Surrogate-model predictions

ML-estimated r2SCAN+rVV10 predicts that BaSnO3 (100)/Ge4As2Te7 (0001) has a work of separation of 0.51 J/m².

ML-estimated r2SCAN+rVV10 predicts that Tl (10-10)/Al (100) has a work of separation of 1.12 J/m².

ML-estimated r2SCAN+rVV10 predicts that NdMg2 (100)/RbH (110) (remark: this method failed a lab check: work of separation) has a work of separation of 0.87 J/m².

ML-estimated r2SCAN+rVV10 gives WN (0001)/BiI3 (01-12) (remark: this method failed a lab check: work of separation) a work of separation of 1.43 J/m².